Surrogate-model predictions for known or invented materials (not first-principles results).

At the ML-r2SCAN shifted to the HSE06 gap level, PtSrPbF₆ in P3̄1c, No. 163 shows a real part of the complex refractive index at 589 nm of 1.71.
According to ML-r2SCAN shifted to the HSE06 gap + spin-orbit coupling, WBi₁₄O₂₄ in I4/m, No. 87 has a real part of the complex refractive index at 589 nm of 2.60.
At the ML-r2SCAN+rVV10 shifted to the HSE06 gap level, In₈Zn₃MgO₁₆ in P4₂/mnm, No. 136 shows a real part of the complex refractive index at 589 nm of 2.00.
At the ML-r2SCAN shifted to the HSE06 gap level, AlNaSe₂ in I4/mcm, No. 140 shows a real part of the complex refractive index at 589 nm of 2.39.
At the ML-r2SCAN+rVV10 shifted to the HSE06 gap level, HCl₃O₈ in P2₁/c, No. 14 shows a real part of the complex refractive index at 589 nm of 1.71.
At the ML-r2SCAN+U shifted to the HSE06 gap level, CuHBS₃O₁₂ in P1̄, No. 2 shows a real part of the complex refractive index at 589 nm of 1.60.
According to ML-r2SCAN+rVV10 shifted to the HSE06 gap, Tl₃SbAc₂S₆ in C2/m, No. 12 has a real part of the complex refractive index at 589 nm of 3.30.
According to ML-r2SCAN shifted to the HSE06 gap, ScFe₂SbS₅ in P2₁/c, No. 14 has a real part of the complex refractive index at 589 nm of 3.67.
According to ML-r2SCAN shifted to the HSE06 gap, YbB₄S₇ in Pmn2₁, No. 31 has a real part of the complex refractive index at 589 nm of 2.48.
At the ML-r2SCAN+U shifted to the HSE06 gap level, Rb3Ca2UO6 in C2/m shows a real part of the complex refractive index at 589 nm of 1.85.
According to ML-r2SCAN+U shifted to the HSE06 gap, GaCoY₂O₆ in P2₁/c, No. 14 has a real part of the complex refractive index at 589 nm of 2.18.
According to ML-r2SCAN shifted to the HSE06 gap, Bi₇Ag₃Te₁₂ in C2/m, No. 12 has a real part of the complex refractive index at 589 nm of 5.75.